Approximate values: calculated results with some random noise added.

For Sc on Zr's site next to a vacancy of O in monoclinic ZrO2 (P21/c), we find the approximate HSE pairing energy (neutral defects, positive means attraction) to be 3.8 eV.
Approximate HSE puts the pairing energy (neutral defects, positive means attraction) for the H–B complex (H_i–B_Si) in hafnium silicate (I4_1/amd) at 5.71 eV.
In this work, the (+1/-1) charge transition level below the CBM for the Cu–Sn complex (Cu_i–Sn_Hf) in m-hafnium oxide at the approximate HSE level is 1.2 eV.
For orthorhombic AgCuS (010) with a rhombohedral NaErS2 (10-14) overlayer (remark: 4f levels left out), the conduction band offset (NaErS2 relative to AgCuS) expected from approximate r2SCAN+rVV10 with HSE06 band edges is 2.20 eV.
